## a-Sr₀.₆Ta₀.₄O₁.₆/Ga₂AsP insulator-semiconductor interface
ML-r2SCAN with hybrid band edges results
remark: a learned potential made the glass; this method failed a lab check
electron barrier: 1.42 eV

## cubic strontium gallate (SrGa₂O₄) (Fd-3m)
ML-DFT (r2SCAN) results
mean electron mass: 0.31 m_e

## monoclinic BiGa₂CrO₆ (C2/c)
ML-r2SCAN+U results
bulk modulus: 149 GPa

## PaSbO4 (Pna21)
ML-DFT (r2SCAN) results
hole mass: 1.90 m_e

## tetragonal Pa₂RhIn₈ (P4/mmm)
ML-DFT (r2SCAN) results
predicted band gap: 0.00 eV

## monoclinic Ca₂Zn₇F₁₈ (Pc)
ML-DFT (r2SCAN) results
electronic permittivity: 2.35

## rhombohedral MnZr₄(AsO₄)₆ (R-3)
ML-r2SCAN+U and HSE06 results
electronic permittivity: 3.03

## rhombohedral Sc₂BiSe (R-3m)
ML-r2SCAN, from the Fermi surface results
mean plasma frequency: 3.69 eV

## tetragonal Fe₄CoB₂P(112) (I4/mcm)
ML-DFT (r2SCAN) results
surface energy: 2.03 J/m2

## amorphous Se₀.₇₆Ge₀.₁₅Ga₀.₀₉
ML-r2SCAN+rVV10 results
remark: a learned potential made the glass
density: 4.29 g/cm³

## orthorhombic Mg₃Ta₄Zn₃₄Pt₃ (Fmmm)
ML-DFT (r2SCAN) results
plasma frequency: 3.32 eV

## Rb2MgZn2Sn2H10 (P-1), (001) surface
ML-DFT (r2SCAN) results
ionization energy: 4.27 eV

## trigonal Li₂CeAs₂ (P-3m1)
an ML model of an optimally tuned hybrid with spin-orbit coupling results
predicted band gap: 1.26 eV

## Cd2SiSnP28 (P1), interstitial H
ML-DD-RSH-CAM results
remark: further charges may be stable
transition level above valence band (+1/0): 1.20 eV

## amorphous Fe16Ga32B25Nb27
ML-DFT (r2SCAN) results
remark: a learned potential made the glass; the modulus is about 15% above a fully relaxed glass's
Young's modulus: 155 GPa

## junction between HgZnSe (Hg content 37.5%) and In₀.₀₆₂₅Al₀.₆₂₅Ga₀.₃₁₂₅As, (001) orientation, at the in-plane lattice constant of Hg₀.₅₆₂₅Mg₀.₄₃₇₅S
ML-HSE06+SOC results
remark: this method failed a lab check
hole barrier from the first layer into the second: -0.30 eV

## monoclinic P₂O₄ (P2₁/c)
ML-r2SCAN+rVV10 results
energy of formation: -1.97 eV/atom

## orthorhombic CaTiOF₄ (Pbcn)
ML-hybrid DFT (HSE06) results
electronic permittivity: 2.54

## single-layer TiS₃ supported on Al (111)
ML-r2SCAN+rVV10 with HSE06 band edges results
remark: this method failed a lab check
electron barrier: 0.16 eV

## hexagonal MgSc₉ZrO₁₅(BO₃) (P6₃/m)
ML-DFT (r2SCAN) results
predicted band gap: 4.24 eV

## orthorhombic Cu₆Si₃Ir₂Au₆ (Pnma)
ML-DFT (r2SCAN) results
energy of formation: -0.14 eV/atom

## N14H18 (P21/c)
ML-r2SCAN+rVV10 results
hole mass: 8.0 m_e

## orthorhombic Nb₈Ir(117) (Fmmm)
ML-DFT (r2SCAN) results
work function: 4.41 eV

## amorphous silicon phosphorus boron oxynitride (Si₀.₇₆P₀.₁₆B₀.₀₈O₁.₄₃₄N₀.₄₀₄)
ML-r2SCAN+rVV10 results
remark: a learned potential made the glass
density: 2.40 g/cm³

## triclinic Au₃Sb₂Te₂ (P-1)
ML-r2SCAN+rVV10 results
predicted band gap: 0.00 eV

## orthorhombic Co₂HgGeS₄(110) (Pmn2₁), from the bulk band edges
ML-DFT (r2SCAN) results
ionization energy: 5.29 eV

## cubic Ba₆PdO₈(100) (Fm-3m)
ML-DFT (r2SCAN) results
surface energy: 0.46 J/m2

## tetragonal Dy₂Ni₂In(201) (P4/mbm)
ML-DFT (r2SCAN) results
work function: 3.55 eV

## orthorhombic MnGaSb₂O₈ (Cmmm)
ML-r2SCAN+U results
remark: without LO-TO splitting
top optical phonon: 787 cm-1

## Au(001) on LiF(110) (rock salt structure)
ML-r2SCAN+rVV10 with HSE06 band edges results
electron barrier: 6.49 eV

## Nb on BP(001)
ML-DFT (r2SCAN) results
interface energy: 0.56 J/m²

## orthorhombic Sr₃SiAs₄ (Pnma)
ML-r2SCAN+rVV10 results
energy of formation: -1.04 eV/atom